Task: estimate the ML-DFT (r2SCAN) result for the (001) surface of Zr$_{2}$Sn (P4/nmm, #129).
Answer: work function 3.6 eV

Task: estimate the ML-r2SCAN+rVV10 result for LuGa$_{3}$O$_{6}$ (P2$_{1}$/c, #14).
Answer: formation energy -2.6 eV/atom

Q: What does ML-RPBE give for the (301) surface of Zr2Ni2Sn (P42/mnm)?
A: The adsorption energy of O by RPBE is -2.1 eV.

Task: estimate the ML-DFT (r2SCAN) result for amorphous Y34Si28Ge19Al19 oxide (remark: a learned potential made the glass).
Answer: static dielectric constant 10